Task: estimate the ML-r²SCAN result for La2ZnN (P63/mmc).
Answer: resistivity ρ at 300 K 147 μΩ-cm

Q: What does ML-PBEsol + SOC give for Zr₃B₄ (Immm, #71)?
A: The resistivity ρ at 300 K is 15.7 μΩ-cm.

Q: What does ML-GGA-PBEsol give for Fe3Ir2 (R-3m)?
A: The resistivity ρ at 300 K is 13.8 μΩ-cm.

Task: estimate the ML-r²SCAN result for Y4HfZn5 (P4/mmm).
Answer: resistivity ρ at 300 K 52 μΩ-cm

Q: What does ML-r²SCAN give for Ni₃PtZn₄ (I4/mmm, #139)?
A: The resistivity ρ at 300 K is 4.14 μΩ-cm.

Task: estimate the ML-PBEsol + SOC result for TaVB (P6̄m2, #187).
Answer: resistivity ρ at 300 K 19.4 μΩ-cm

Q: What does ML-GGA-PBEsol give for FeGaSi (P4/nmm, #129)?
A: The resistivity ρ at 300 K is 34.7 μΩ-cm.

Q: What does ML-r²SCAN give for ZrCoSn (Pnma, #62)?
A: The resistivity ρ at 300 K is 98 μΩ-cm.

Q: What does ML-r²SCAN give for Y₂MgZn₅Cu₁₁Ir (I4̄m2, #119)?
A: The resistivity ρ at 300 K is 21.2 μΩ-cm.

Q: What does ML-r²SCAN give for Ir₆InB₅ (C2/m, #12)?
A: The resistivity ρ at 300 K is 33.7 μΩ-cm.

Task: estimate the ML-r²SCAN result for FeSi2 (Immm).
Answer: resistivity ρ at 300 K 36.6 μΩ-cm

Q: What does ML-r²SCAN give for Zr₆Ti₂₈V₇Si₁₁C₂₈ (P4mm, #99)?
A: The resistivity ρ at 300 K is 42.0 μΩ-cm.

Q: What does ML-r²SCAN give for Mg₅Cd₂Sn₅ (C2/m, #12)?
A: The resistivity ρ at 300 K is 24.6 μΩ-cm.

Task: estimate the ML-r²SCAN result for SrNiGe (P4/nmm, #129).
Answer: resistivity ρ at 300 K 40.1 μΩ-cm

Task: estimate the ML-r²SCAN result for RhPt₃Bi₈ (P2/m, #10).
Answer: resistivity ρ at 300 K 18.6 μΩ-cm

Task: estimate the ML-r²SCAN result for LaFeSi3 (I4/mmm).
Answer: resistivity ρ at 300 K 44.2 μΩ-cm